compound & functional & remark & interfacial work of separation [J/m2] \\
\hline
MoSi2(001)/BaS(100) stack & ML-r2SCAN+rVV10 & this method failed a lab check & 0.77 \\